Machine-learning estimates for possibly hypothetical materials (not first-principles results)

ML-HSE06 run on Y6RhBi2 (space group P-62m) finished: estimated E_gap = 0.0 eV
ML-HSE06 run on CaNb6Zn2Cl20 (space group #146) finished: estimated E_gap = 1.5 eV
ML-HSE06 run on C16H30P2O4 (space group #5) finished: estimated E_gap = 6.1 eV
ML-DD-r2SCANH with spin-orbit coupling run on Ac2TiO5 (space group #14) finished: estimated E_gap = 6.5 eV
ML-HSE06 run on CuCdMn2O6 (space group #12) finished: estimated E_gap = 3.1 eV
ML-DD-r2SCANH with spin-orbit coupling run on YZr3RhSi12 (space group P2/c) finished: estimated E_gap = 0.3 eV
ML-HSE06 run on Sr8Zn9Te2Se7O14 (space group #2) finished: estimated E_gap = 2.5 eV
ML-HSE06 run on KBe2AsH2 (space group #11) finished: estimated E_gap = 3.5 eV